Surrogate-model predictions

ZrTe(11-20) [P-6m2] on Ca(111) [Fm-3m]; estimated r2SCAN+rVV10; work of separation W$_{sep}$ 1.5 J/m^2
SrMg$_2$Bi$_2$(0001) [P-3m1] on InSe(0001) [P-6m2]; estimated r2SCAN+rVV10; work of separation W$_{sep}$ 0.3 J/m^2
TmIn$_3$(110) [Pm-3m] on TaMoN(001) [P4/nmm]; estimated r2SCAN+rVV10; work of separation W$_{sep}$ 1.6 J/m^2
Fm-3m MgS(100) on P212121 BaGeO3(001); estimated r2SCAN+rVV10; work of separation W$_{sep}$ 0.7 J/m^2
ZrRh$_3$(100) [Pm-3m] on Ru$_5$Si$_3$(110) [Pbam]; estimated r2SCAN+rVV10; work of separation W$_{sep}$ 4.4 J/m^2
Nb$_3$Al$_2$C(110) [P4$_1$32] on SrZrN$_2$(10-14) [R-3m]; estimated r2SCAN+rVV10 (remark: this method failed a lab check: work of separation); work of separation W$_{sep}$ 1.8 J/m^2
YP(100) [Fm-3m] on PbSe(100) [Fm-3m]; estimated r2SCAN+rVV10 (remark: this method failed a lab check: work of separation); work of separation W$_{sep}$ 0.6 J/m^2
Cu$_2$GeS$_3$(010) [Cc] on Rb$_2$SnCl$_6$(110) [Fm-3m]; estimated r2SCAN+rVV10; work of separation W$_{sep}$ 0.3 J/m^2